ML-r2SCAN meta-GGA predicts that RbNa8Al3P6 (Pnma, no. 62) has an effective mass of holes of 1.58 m0.
ML-r2SCAN+rVV10 gives Na2AcPuTe4 (P2/m, no. 10) an effective mass of holes of 1.06 m0.
ML-r2SCAN meta-GGA gives BaGe2O4 (P21/c, no. 14) an effective mass of holes of 4.8 m0.
ML-r2SCAN meta-GGA gives Li4P2O8·4H2O (P21/c) an effective mass of holes of 22.1 m0.
ML-HSE06 hybrid DFT predicts that Sr11V4O26 (P-1, no. 2) has an effective mass of holes of 9.6 m0.
ML-r2SCAN meta-GGA gives NaSeCN (Pnma, no. 62) an effective mass of holes of 1.80 m0.
ML-r2SCAN meta-GGA predicts that Sr6Lu6AlRhSe3O15 (P63/mmc, no. 194) has an effective mass of holes of 2.73 m0.
ML-r2SCAN+U predicts that Ag2CoScO6 (P4/mbm) has an effective mass of holes of 2.77 m0.
ML-r2SCAN meta-GGA predicts that TmZn3As3 (P63/mmc) has an effective mass of holes of 0.34 m0.
ML-r2SCAN meta-GGA predicts that CsAgHfSeS2 (P21/m, no. 11) has an effective mass of holes of 0.78 m0.
ML-HSE06 + spin-orbit coupling predicts that AgMg2InTe4 (I-42m, no. 121) has an effective mass of holes of 0.75 m0.
ML-r2SCAN meta-GGA gives Na3UN3 (Pm-3m) an effective mass of holes of 0.75 m0.
ML-r2SCAN meta-GGA gives NaBa2ClO6 (Fm-3m, no. 225) an effective mass of holes of 3.4 m0.
ML-r2SCAN meta-GGA predicts that Sr8Pd3Sb4O24 (I4/mmm) has an effective mass of holes of 2.77 m0.
ML-r2SCAN+U gives Na2TlAuF8 (P2/m, no. 10) an effective mass of holes of 5.8 m0.
ML-r2SCAN meta-GGA gives Ba6Pr2Ga4O15 (P2/c, no. 13) an effective mass of holes of 9.6 m0.
ML-r2SCAN+U+rVV10 predicts that K6VBr6Cl2 (Fm-3m) has an effective mass of holes of 32.4 m0.
ML-r2SCAN+U gives NaBa7Fe2Ti3Nb3O24 (R3m) an effective mass of holes of 2.67 m0.
ML-r2SCAN+rVV10 gives K2Na3TlCl6 (P-1, no. 2) an effective mass of holes of 2.77 m0.
ML-r2SCAN+rVV10 predicts that NaGaHfBr6 (P-31c, no. 163) has an effective mass of holes of 0.87 m0.
ML-r2SCAN+rVV10 gives NaScTe2 (R-3m, no. 166) an effective mass of holes of 0.44 m0.
ML-r2SCAN+U predicts that Ti2Fe2Ge2O9 (Pnma) has an effective mass of holes of 12.9 m0.
ML-r2SCAN+rVV10 gives ZrGa12Te9S2 (P1, no. 1) an effective mass of holes of 0.62 m0.
ML-r2SCAN+U predicts that Rb2NaVI6 (R-3m, no. 166) has an effective mass of holes of 1.92 m0.